| compound | symmetry | functional | remark | result |
|---|---|---|---|---|
| Si0.51B0.28Hf0.16Al0.05O1.835 glass | - | ML-r2SCAN | a learned potential made the glass | static k value 5.24 |
| Ge0.21Sb0.07Se0.72 glass | - | an ML model of a learned potential | - | ρ_mass 4.17 g/cc |
| Bi4Ca7Se2Te11 | C2/m | ML-HSE06 | - | estimated band gap 1.52 eV |
| GdCo3Ge4Pd3 | Pmm2 | ML-r2SCAN | - | elastic shear modulus 60 GPa |